Estimated by a model fitted to DFT

We ran ML-r²SCAN+rVV10 on a CoGa3(001) (P42/mnm)/BaMoO3(100) (Pm-3m) junction and found that its W_sep is 2.2 J/m^2.

When P6/mmm LaZn5(0001) on P63/mmc AlTi4N3(0001) is calculated with ML-r²SCAN+rVV10, the W_sep is 3.9 J/m^2.

When a Bi2GeTe4(0001) (R-3m)/BaMg2Bi2(0001) (P-3m1) junction is calculated with ML-r²SCAN+rVV10, the W_sep is 0.4 J/m^2.

We ran ML-r²SCAN+rVV10 on a Gd2BiO2(101) (I4/mmm)/Y2BiO2(103) (I4/mmm) junction and found that its W_sep is 1.1 J/m^2.

When a LiB3O5(100) (Pna21)/ZnS(110) (F-43m) junction is calculated with ML-r²SCAN+rVV10, the W_sep is 0.8 J/m^2.

When P4/mmm NbIr(110) on Pm-3m HfIr3(100) is calculated with ML-r²SCAN+rVV10, the W_sep is 7.8 J/m^2.

We ran ML-r²SCAN+rVV10 on a Sr3V2O8(0001) (R-3m)/MoSe2(0001) (P63/mmc) junction and found that its W_sep is 0.4 J/m^2.

We ran ML-r²SCAN+rVV10 on a CdO(100) (Fm-3m)/AgScO2(01-12) (R-3m) junction and found that its W_sep is 1.5 J/m^2.